Surrogate-model predictions

[ML-predicted HSE06] monoclinic HfO2, one Sr atom in place of a host Hf atom as a nearest neighbour of the Al-on-Hf substitution (remark: shallow levels aren't counted): -1/-3 charge-state transition energy above the VBM = 1.98 eV
[ML-HSE06] β-Ga2O3, V_Ga-V_Ga complex (remark: shallow levels aren't counted): -3/-4 level, VBM-referenced = 2.5 eV
[estimated HSE06] bixbyite In2O3 in Ia-3, Cu on In's site next to P on In's site (remark: shallow levels aren't counted): ε(+2/+1) referenced to the valence band edge = 0.77 eV
[estimated HSE06] tetragonal SrTiO3 in I4/mcm, substitutional Ga on the Ti site paired with B at a site normally held by Sr at nearest-neighbour distance (remark: shallow levels aren't counted): ε(0/-2) referenced to the valence band edge = 3.21 eV
[ML-estimated HSE06] wurtzite GaN, Na_Ga-C_i pair (remark: shallow levels aren't counted): 0/-1 charge-state transition energy above the VBM = 2.43 eV
[surrogate HSE06] crystalline InGaZnO4, with Ga and Zn ordered in rows, In on O's site next to P on O's site (remark: shallow levels aren't counted): thermodynamic 0/-1 level above the valence band = 2.89 eV
[estimated HSE06] wurtzite AlN, nearest-neighbor pair of Mg substituting for Al and Cd on the Al site (remark: shallow levels aren't counted): ε(0/-1) − E_V = 0.7 eV
[ML-predicted HSE06] α-Al2O3, single Cu interstitial immediately neighbouring the O_i defect (remark: shallow levels aren't counted): thermodynamic charge transition level (+1/0) from the valence band = 3.74 eV
[ML-HSE06] β-Si3N4, Ti in place of one Si atom beside Sc substituting for Si (remark: shallow levels aren't counted): transition level above valence band (+1/0) = 0.16 eV
[surrogate HSE06] Hf0.5Zr0.5O2 in hafnia's polar orthorhombic form, with Hf and Zr in alternate (001) planes, Ba on the Zr sublattice with La substituting for Hf as its nearest neighbour (remark: shallow levels aren't counted): +2/+1 level relative to the VBM = 0.55 eV
[ML-predicted HSE06] wurtzite BeO, nearest-neighbour configuration of the Na interstitial and a single Be atom replacing O (remark: shallow levels aren't counted): transition level for +5/+3 relative to the VBM = 1.4 eV
[ML-predicted HSE06] monoclinic ZrO2 in P21/c, one Si atom in place of a host O atom adjacent to a single O interstitial (remark: shallow levels aren't counted): transition level above valence band (+6/+4) = 1.03 eV